Estimates for ideal, clean interfaces

ScB2(11-20) deposited on FeAl6(001)
functional: estimated r2SCAN+rVV10
W_sep: 2.82 J m-2

Ta(110) in contact with Pd2Si(0001)
functional: estimated r2SCAN+rVV10
remark: this method has passed no lab check, and failed one on pairs that react
W_sep: 4.08 J m-2

Hf3Ge2(111) deposited on NaCl(100)
functional: estimated r2SCAN+rVV10
remark: this method failed a lab check: work of separation
W_sep: 0.51 J m-2

AgInO2(01-12) deposited on Ca4Sb2O(001)
functional: estimated r2SCAN+rVV10
W_sep: 1.07 J m-2

R-3m MoB2(10-14) on R-3m Ti8C5(0001)
functional: estimated r2SCAN+rVV10
W_sep: 4.93 J m-2

Pm-3m NdZn(100) on P6/mmm LaCu2(0001)
functional: estimated r2SCAN+rVV10
W_sep: 2.66 J m-2

P63/mmc MoS2(0001) on R-3m KNdTe2(0001)
functional: estimated r2SCAN+rVV10
W_sep: 0.29 J m-2

MoC(11-20) deposited on ε-GaSe(0001)
functional: estimated r2SCAN+rVV10
remark: this method failed a lab check: work of separation
W_sep: 0.72 J m-2

c-BN(110) deposited on CaO(100)
functional: estimated r2SCAN+rVV10
W_sep: 0.58 J m-2

Sr(001) in contact with LiAlO2(100)
functional: estimated r2SCAN+rVV10
remark: this method failed a lab check: a work of adhesion's change between two substrates
W_sep: 0.36 J m-2

Cmmm Ta5B6(010) on Cmcm HfGe2(021)
functional: estimated r2SCAN+rVV10
W_sep: 3.06 J m-2

Ca(001) in contact with Ta2B(101)
functional: estimated r2SCAN+rVV10
remark: this method has passed no lab check, and failed one on pairs that react
W_sep: 2.36 J m-2